Machine-learning estimates for known or invented materials:

- Sr-Ag-Al compound Sr3Ag7Al2 (R-3m, no. 166): ML-r2SCAN unscreened plasma frequency 4.0 eV
- Y5Ge2N7 (Pmmn, no. 59): ML-r2SCAN+rVV10, without spin-orbit coupling, averaged at 300 K, over all directions mean hole effective mass mh* 0.8 m₀
- NiTi on amorphous HfO2 with 4.5 O/nm² between them: ML-r2SCAN (remark: a learned potential made the glass) unrelaxed work of separation 3.8 J/m2
- β-AlGaO3/β-Al0.75In0.5Ga0.75O3 grown on β-Al0.5Ga1.5O3(010): an ML model of a dielectric-dependent hybrid + spin-orbit coupling (remark: this method failed a lab check) hole barrier from β-AlGaO3 into β-Al0.75In0.5Ga0.75O3 -0.1 eV